Rough figures, taken from calculations and perturbed at random.

Result for a pair made of substitutional Mg on the Ti site and substitutional Mg on the Ti site in anatase TiO2 (I4_1/amd), approximate HSE06 hybrid DFT level, metastable transition level ε(3-/4-) measured down from the CBM: about 1.80 eV.
With approximate HSE06 hybrid DFT, the metastable transition level ε(+/0) measured down from the CBM for a pair made of substitutional Si on the La site and substitutional Y on the La site in A-La2O3 is about 0.60 eV.
The approximate HSE06 hybrid DFT data give the metastable transition level ε(0/-) measured down from the CBM for a pair made of substitutional Ga on the Hf site and a vacant O site in monoclinic HfZrO4 (Pc, ordered alloy phase) as 1.59 eV.
In this work, the metastable transition level ε(2-/3-) measured down from the CBM for a pair made of substitutional Sr on the Hf site and substitutional Y on the Zr site in monoclinic HfZrO4 (Pc, ordered alloy phase) at the approximate HSE06 hybrid DFT level is about 5.06 eV.
In the case of Si on La's site next to a vacancy of O in hexagonal La2O3 (P-3m1), the metastable transition level ε(0/-) measured down from the CBM from approximate HSE06 hybrid DFT is 0.9 eV.
[approximate HSE06 hybrid DFT] The metastable transition level ε(2+/+) measured down from the CBM for O on As's site next to interstitial H in zinc-blende GaAs (F-43m) is 0.9 eV.
